Rough figures, taken from calculations and perturbed at random

The Ta_Hf-Sc_Hf complex in ordered Hf0.5Zr0.5O2 (Pc) (long-range-ordered alloy) was studied in approximate HSE06 hybrid DFT, where its Eb (Sc_Hf⁻¹ + Ta_Hf⁺¹ → (Sc_Hf-Ta_Hf)⁰, energy cost of separating the pair) equals -0.04 eV.